## Mo2Sb2O11 in R32, No. 155
ML-r2SCAN results
electron polaron effective mass: 3.67 m_0

## C42H22O2N6S8 in P-1, No. 2
ML-r2SCAN results
lattice vibrational free energy at 1000 K: 7 meV/atom